## FrReO2Cl4 (P21/c)
ML-r²SCAN results
distance to the next conduction band: 0.00 eV

## Cs2KRbSn2Br8 (Imma)
ML-r2SCAN+rVV10 results
distance to the next conduction band: 0.00 eV

## Ca3Ga2SnO8 (Imm2)
ML-r²SCAN results
distance to the next conduction band: 2.44 eV

## Rb6Ge4Ir3F25 (Cm)
ML-r2SCAN+rVV10 results
distance to the next conduction band: 0.24 eV

## Sr6Ce3Zr2MnS18 (P21)
ML-r2SCAN+rVV10 results
distance to the next conduction band: 0.00 eV

## CsTlZrF6 (P312)
ML-r²SCAN results
distance to the next conduction band: 0.77 eV

## Ba5S4Se (Immm)
ML-r2SCAN+rVV10 results
distance to the next conduction band: 0.06 eV

## Zn7P4W3O26 (P3m1)
ML-r²SCAN results
distance to the next conduction band: 0.07 eV

## Hf2Zr3SnO12 (Fd-3m)
ML-r²SCAN results
distance to the next conduction band: 0.25 eV

## SrSc6V9O25 (R3m)
ML-r2SCAN+rVV10 results
distance to the next conduction band: 0.06 eV

## Cs3VO3Se (R3c)
ML-r²SCAN results
distance to the next conduction band: 0.00 eV

## SrCaP8Au4 (I4/mmm)
ML-r²SCAN results
distance to the next conduction band: 0.43 eV

## Rb2SiO4 (C2/m)
ML-r2SCAN+rVV10 results
distance to the next conduction band: 0.96 eV

## Sr2InSe4 (P-1)
ML-r2SCAN+rVV10 results
distance to the next conduction band: 0.20 eV

## C8F8Br2Se (P21)
ML-r2SCAN+rVV10 results
distance to the next conduction band: 0.04 eV

## KGaS3 (P1)
ML-r2SCAN+rVV10 results
distance to the next conduction band: 0.33 eV